According to ML-r2SCAN+rVV10, the PbSnS<sub>2</sub>(0 0 1) surface in Pmc2<sub>1</sub> has a γ<sub>surf</sub> of 0.40 J/m^2.

According to ML-r2SCAN, the (201) surface of Ir3ZnIn in P-1 has a γ<sub>surf</sub> of 1.54 J/m^2.

According to ML-r2SCAN+rVV10, the NbSbO<sub>5</sub>(0 1 0) surface in C2/c has a γ<sub>surf</sub> of 1.13 J/m^2.

At the ML-r2SCAN+rVV10 level, the Al<sub>6</sub>InTe<sub>8</sub>(0001) surface in R-3 shows a γ<sub>surf</sub> of 0.16 J/m^2.

According to ML-r2SCAN, the RuAlP(0 1 0) surface in Pmn2<sub>1</sub> has a γ<sub>surf</sub> of 1.57 J/m^2.

At the ML-r2SCAN level, the Hf<sub>4</sub>TiC<sub>5</sub>(10-17) surface in R-3m shows a γ<sub>surf</sub> of 2.12 J/m^2.

At the ML-r2SCAN+rVV10 level, the Zn<sub>2</sub>Al<sub>2</sub>PN<sub>5</sub>(3 1 0) surface in Cmc2<sub>1</sub> shows a γ<sub>surf</sub> of 2.30 J/m^2.

According to ML-r2SCAN, the Sr<sub>3</sub>CaAs<sub>2</sub>O<sub>9</sub>(2 0 1) surface in P2<sub>1</sub>/c has a γ<sub>surf</sub> of 0.88 J/m^2.

At the ML-r2SCAN level, the dipotassium tritelluride(1 0 0) surface in Pnma shows a γ<sub>surf</sub> of 0.19 J/m^2.

At the ML-r2SCAN level, the (001) surface of Ti4Be5Si3 in P2/m shows a γ<sub>surf</sub> of 2.28 J/m^2.

At the ML-r2SCAN+rVV10 level, the TlTeS(0 0 1) surface in C2 shows a γ<sub>surf</sub> of 0.25 J/m^2.

At the ML-r2SCAN+rVV10 level, the Ca<sub>6</sub>Mg<sub>9</sub>Te<sub>2</sub>Se<sub>3</sub>S<sub>10</sub>(1 0 0) surface in P2/c shows a γ<sub>surf</sub> of 0.60 J/m^2.

According to ML-r2SCAN, the (101) surface of Ni4Si3Tl in Pm has a γ<sub>surf</sub> of 1.17 J/m^2.

According to ML-r2SCAN, the (11-22) surface of Hf4CaN3 in P63mc has a γ<sub>surf</sub> of 1.75 J/m^2.

At the ML-r2SCAN+rVV10 level, the (310) surface of Al5AsP4 in Cmc21 shows a γ<sub>surf</sub> of 1.05 J/m^2.

According to ML-r2SCAN, the CsPd<sub>4</sub>S<sub>2</sub>(0 3 -1) surface in P1 has a γ<sub>surf</sub> of 0.48 J/m^2.

According to ML-r2SCAN, the BaMg<sub>4</sub>Sn<sub>8</sub>(0 0 1) surface in I4/mmm has a γ<sub>surf</sub> of 0.42 J/m^2.

According to ML-r2SCAN, the Ag<sub>2</sub>HgGeS<sub>4</sub>(0 1 1) surface in Pc has a γ<sub>surf</sub> of 0.23 J/m^2.

At the ML-r2SCAN+rVV10 level, the SrPd<sub>3</sub>Sb(0 1 1) surface in Imma shows a γ<sub>surf</sub> of 1.11 J/m^2.

According to ML-r2SCAN, the KScSe<sub>2</sub>(10-14) surface in R-3m has a γ<sub>surf</sub> of 0.34 J/m^2.

According to ML-r2SCAN, trigonal RbK₃Sb₂O₅(101̄0) surface in #144 has a γ<sub>surf</sub> of 0.33 J/m^2.

At the ML-r2SCAN+rVV10 level, the Sc<sub>4</sub>STe<sub>4</sub>(2 0 1) surface in C2/m shows a γ<sub>surf</sub> of 0.54 J/m^2.

At the ML-LDA level, the Mg<sub>2</sub>ZnGa<sub>4</sub>(1 0 1) surface in I4/mmm shows a γ<sub>surf</sub> of 0.86 J/m^2.

According to ML-r2SCAN, the RbPdVS<sub>4</sub>(1 0 3) surface in I4/mcm has a γ<sub>surf</sub> of 0.15 J/m^2.

At the ML-LDA level, the Nb<sub>3</sub>As(1 0 0) surface in Pnma shows a γ<sub>surf</sub> of 2.45 J/m^2.

At the ML-r2SCAN+rVV10 level, the Ag<sub>2</sub>Te<sub>2</sub>Se(0 0 1) surface in C2/m shows a γ<sub>surf</sub> of 0.33 J/m^2.

According to ML-r2SCAN, the Pb<sub>2</sub>VO<sub>4</sub>(0 1 1) surface in C222<sub>1</sub> has a γ<sub>surf</sub> of 0.38 J/m^2.

According to ML-r2SCAN, the LuLiSe<sub>2</sub>(2 0 1) surface in C2/m has a γ<sub>surf</sub> of 0.45 J/m^2.

At the ML-r2SCAN level, the PaTcGe(2 1 0) surface in Pnma shows a γ<sub>surf</sub> of 1.49 J/m^2.

According to ML-r2SCAN, the Sm<sub>2</sub>Pt<sub>2</sub>In(1 0 2) surface in P4/mbm has a γ<sub>surf</sub> of 1.12 J/m^2.

According to ML-r2SCAN, the (01-11) surface of Rb2SrBi3S9 in P-3m1 has a γ<sub>surf</sub> of 0.21 J/m^2.

At the ML-r2SCAN level, the (021) surface of Y3Mg2 in Cmmm shows a γ<sub>surf</sub> of 1.04 J/m^2.